These calculated values have been blurred a little, so none is exact

The V$_{O}$–N$_{O}$ complex in ferroelectric orthorhombic hafnium dioxide was studied in approximate hybrid DFT (HSE06) (remark: N_O–v_O(+5) may not be converged; a level of N_O–v_O may be missing), where its trap level E$_{t}$ − E$_{v}$ (5+/3+) equals 0.96 eV. Interstitial Zn (Zn$_{i}$) diffusion in yttrium trifluoride (Pnma, No. 62) (orthorhombic, charge state 0) was studied in approximate DFT (r2SCAN), where its barrier to migration in the [0 1 0] direction equals 0.56 eV. Within approximate hybrid DFT (HSE06), the H$_{i}$–Zn$_{Al}$ complex in corundum (aluminium oxide) is found to have an association energy (isolated defects minus complex) for neutral pair from neutral constituents of 6.03 eV. Migration of the Ag$_{W}$–V$_{W}$ pair in wolfram was studied in approximate DFT (r2SCAN), where its migration barrier for 3D percolation equals 2.07 eV. The Al$_{Si}$–Al$_{Si}$ complex in elemental silicon was studied in approximate hybrid DFT (HSE06), where its association energy (isolated defects minus complex) for Al$_{Si}$′ + Al$_{Si}$′ + 2 h⁺ → (Al$_{Si}$-Al$_{Si}$)$^{×}$ equals 0.75 eV. The V$_{Y}$–N$_{O}$ complex in cubic yttrium(III) oxide (Ia$\bar{3}$, No. 206) was studied in approximate hybrid DFT (HSE06), where its association energy (isolated defects minus complex) for N$_{O}^{••}$ + V$_{Y}^{×}$ → (N$_{O}$-V$_{Y}$)$^{••}$ equals 6.04 eV. Fe migration by the interstitial mechanism in SiC (F-43m) (3C, charge 0, unpaired electrons: 2) was studied in approximate DFT (r2SCAN), where its migration barrier for 3D percolation equals 2.69 eV. The V$_{Ga}$–Be$_{Ga}$ complex in gallium(III) arsenide was studied in approximate hybrid DFT (HSE06) (remark: Be_Ga–v_Ga can rearrange into a lower defect), where its trap level E$_{t}$ − E$_{v}$ (−/2−) equals 0.94 eV. Interstitial Ti (Ti$_{i}$) diffusion in boron nitride (P6$_{3}$/mmc, No. 194) (hexagonal, charge state +2, unpaired electrons: 2) was studied in approximate DFT (r2SCAN), where its energy barrier for migration within the (0 0 1) plane equals 1.3 eV. Within approximate hybrid DFT (HSE06), the Sc$_{Al}$–O$_{N}$ complex in aluminium nitride is found to have an association energy (isolated defects minus complex) for O$_{N}^{•}$ + Sc$_{Al}^{×}$ → (O$_{N}$-Sc$_{Al}$)$^{•}$ of 0.48 eV. Within approximate hybrid DFT (HSE06), the V$_{Si}$–F$_{O}$ complex in alpha-quartz silicon dioxide (remark: v_Si(-3) may not be converged) is found to have an association energy (isolated defects minus complex) for F$_{O}^{•}$ + V$_{Si}$′′′ → (F$_{O}$-V$_{Si}$)′′ of 5.66 eV. The N$_{O}$–Al$_{Zr}$ complex in baddeleyite (zirconium oxide) was studied in approximate hybrid DFT (HSE06) (remark: Al_Zr–N_O(+4) has rearranged away from the named sites), where its trap level E$_{t}$ − E$_{v}$ (4+/3+) equals 1.13 eV. Within approximate hybrid DFT (HSE06), the V$_{La}$–Zr$_{La}$ complex in A-lanthanum(III) oxide (remark: the host may rearrange around Zr_La–v_La(+1); the host may rearrange around v_La(0)) is found to have an association energy (isolated defects minus complex) for Zr$_{La}^{•}$ + V$_{La}^{×}$ → (Zr$_{La}$-V$_{La}$)$^{•}$ of 0.67 eV. The W$_{In}$–N$_{O}$ complex in indium gallium zinc oxide (P2/m, No. 10) (atomically ordered alloy) was studied in approximate hybrid DFT (HSE06), where its association energy (isolated defects minus complex) for N$_{O}^{×}$ + W$_{In}^{••}$ → (N$_{O}$-W$_{In}$)$^{••}$ equals 2.38 eV. Within approximate hybrid DFT (HSE06), the W$_{Hf}$–C$_{O}$ complex in hafnium zirconate (Pc, No. 7) (atomically ordered alloy) (remark: some electrons of C_O–W_Hf(-5) may be the host's own; some electrons of W_Hf(-6) may be the host's own; W_Hf(-6) may not be converged; the host may rearrange around W_Hf(-6)) is found to have an association energy (isolated defects minus complex) for Fermi energy at the conduction band edge of -0.58 eV. Within approximate DFT (r2SCAN), migration of the Mg$_{Ga}$–V$_{Ga}$ pair in gallium(III) nitride (charge state -4) (remark: The guest and the vacancy have formal charges of one sign, so they may repel, and be kept together only by the definition) is found to have an energy barrier for migration within the (0 0 1) plane of 2.13 eV. Within approximate DFT (r2SCAN), interstitial P (P$_{i}$) diffusion in indium sesquioxide (Ia$\bar{3}$, No. 206) (bixbyite, charge state +5) (remark: r2SCAN's barrier changed by -0.57 eV from the smaller supercell to the larger, so it may not be converged in the cell's size) is found to have a migration barrier for 3D percolation of 2.38 eV. The H$_{i}$–V$_{Hf}$ complex in zircon-type hafnium orthosilicate was studied in approximate hybrid DFT (HSE06) (remark: v_Hf–H_i(-5) may not be converged; v_Hf(-4) may not be converged), where its association energy (isolated defects minus complex) for V$_{Hf}$′′′′ + H$_{i}$′ → (V$_{Hf}$-H$_{i}$)′′′′′ equals -0.74 eV. Migration of the Mo$_{Ru}$–V$_{Ru}$ pair in ruthenium metal was studied in approximate DFT (r2SCAN), where its migration barrier for 3D percolation equals 2.06 eV. Within approximate hybrid DFT (HSE06), interstitial S (S$_{i}$) diffusion in zirconium orthosilicate (I4$_{1}$/amd, No. 141) (zircon-type, charge state +2) is found to have a barrier to migration in the [0 0 1] direction of 1.93 eV. Within approximate hybrid DFT (HSE06), Ga on Mg's site next to a vacancy of Mg in MgO (Fm-3m) is found to have an association energy (isolated defects minus complex) for neutral pair from neutral constituents of 5.79 eV. The Be$_{C}$–B$_{C}$ complex in diamond (carbon) was studied in approximate hybrid DFT (HSE06), where its acceptor ionization energy (0/−) equals 0.99 eV. N migration by the interstitial mechanism in MoS2 (P63/mmc) (bulk 2H, charge 0, unpaired electrons: 1) was studied in approximate DFT (r2SCAN), where its energy barrier for migration within the (0 0 1) plane equals 1.66 eV. The Ga$_{Zn}$–F$_{O}$ complex in zinc(II) oxide was studied in approximate hybrid DFT (HSE06), where its association energy (isolated defects minus complex) for neutral pair from neutral constituents equals -0.96 eV. Si on Ga's site next to Ti on Ga's site in beta-Ga2O3 (C2/m) was studied in approximate hybrid DFT (HSE06), where its association energy (isolated defects minus complex) for Si$_{Ga}^{•}$ + Ti$_{Ga}^{×}$ → (Si$_{Ga}$-Ti$_{Ga}$)$^{•}$ equals 0.16 eV. Within approximate hybrid DFT (HSE06), the Nb$_{Sn}$–N$_{O}$ complex in rutile stannic oxide is found to have an association energy (isolated defects minus complex) for N$_{O}^{×}$ + Nb$_{Sn}^{•}$ → (N$_{O}$-Nb$_{Sn}$)$^{•}$ of 0.05 eV. Within approximate hybrid DFT (HSE06), the O$_{i}$–C$_{N}$ complex in beta-trisilicon tetranitride is found to have an acceptor ionization energy (0/−) of 2.02 eV. The H$_{i}$–V$_{O}$ complex in cuprite dicopper oxide was studied in approximate hybrid DFT (HSE06) (remark: the atom fills the vacancy), where its trap level E$_{t}$ − E$_{v}$ (+/−) equals 1.56 eV.